However they are worded, all statements below give machine-learned estimates of the named method's results, not calculations or measurements. Some random noise has been added.

[ML-estimated HSE06 hybrid DFT] The binding energy E_b (positive means attraction) for neutral defects for the Nb_Ge-Te_Ge associate in Ge is 1.37 eV.
Evaluating the complex binding energy (energy cost of separating the pair) for neutral pair from neutral constituents for a complex of a Fe substitutional and a single vacancy in Si-I with ML-estimated HSE06 hybrid DFT gives 1.97 eV.
In this work, the sequential binding energy (energy with which the preformed neutral cluster holds one further neutral interstitial) for one Pt atom in an interstitial position bound to a vacancy with two C on neighbouring lattice sites in diamond-cubic Ge (Fd-3m) at the ML-estimated HSE06 hybrid DFT level is 3.8 eV.
The ML-estimated HSE06 hybrid DFT number for the neutral-interstitial binding energy of one O atom in an interstitial position attached to a vacancy decorated with four Be on adjacent substitutional sites in Si is 2.6 eV.
The table lists the ML-estimated HSE06 hybrid DFT total binding energy for the ZnTeV cluster in α-Ge (remark: all defects neutral) as 3.8 eV.
ML-estimated HSE06 hybrid DFT puts the attachment energy (one extra neutral interstitial joining a neutral cluster, positive if bound) for Ti at an interstitial site added to a single Bi2V defect in diamond cubic Si at 2.2 eV.
